# Estimates from a network trained on simulations for materials that may not exist

Formula & Space group & Functional & Bulk modulus K [GPa] \\
\hline
ordered Mg0.2Cd0.8S & P3m1 & ML-r²SCAN+rVV10 & 62 \\
barium hafnium selenide BaHfSe3 & P2_1/c & ML-r²SCAN+rVV10 & 47.4 \\
Ta3CSn & Cmcm & ML-DFT-r2SCAN & 204 \\
Co-V-Al compound Co2VAl & P6_3/mmc & ML-DFT-r2SCAN & 183 \\
Be2SnN2As2Sb & P-4m2 & ML-DFT-r2SCAN & 86 \\
yttrium zirconium scandium telluride YZr2Sc3Te9 & C2/m & ML-r²SCAN+rVV10 & 42.8 \\
Ni-Pd-Pt compound NiPd8Pt2 & C2/m & ML-DFT-r2SCAN & 194 \\
Ag5SbS6 & C2/m & ML-DFT-r2SCAN & 73 \\